formula & theory & remark & static dielectric constant \\
\hline
non-crystalline zirconium hafnium lanthanum oxide (Hf/(Zr+Hf+La) = 0.19, La/(Zr+Hf+La) = 0.11) & ML-r²SCAN & a learned potential made the glass & 23.4 \\